| Formula | Symmetry | System | Theory | Remark | Result |
|---|---|---|---|---|---|
| amorphous Sn85Ge10Ga5 oxide | - | - | ML-r2SCAN+rVV10 | a learned potential made the glass | density 6.33 g/cm³ |
| RbHfF5 | Cmce | Pt on Hf's site | ML-DD-RSH-CAM | further charges may be stable | transition level above valence band (0/-1) 6.30 eV |
| amorphous Ti0.5Si0.5O1.71N0.19 on a 4H-SiC substrate | - | - | ML-r2SCAN with hybrid band edges | a learned potential made the glass; this method failed a lab check | electron barrier 0.50 eV |
| InTaTe3 bilayer | - | - | ML-r2SCAN+rVV10 | this method failed a lab check | work of separation 0.324 J/m² |
| amorphous Ta61Nb19Pd9B11 (at.%) | - | - | ML-r²SCAN | a learned potential made the glass | density 13.74 g/cm³ |
| BaGeO4 | P2_1/c, #14 | neutral Ba vacancy (V(Ba)), in the barium-rich limit | ML-r²SCAN | - | defect formation energy 10.72 eV |
| Ba2PBr | R-3m | at 300 K | ML-r2SCAN+rVV10 | - | isotopically pure lattice thermal conductivity 2.26 W/(m K) |
| Pt4Pd6Zr2Y3Ca5 | P4/mmm, #123 | - | ML-r²SCAN | - | shear modulus 31.8 GPa |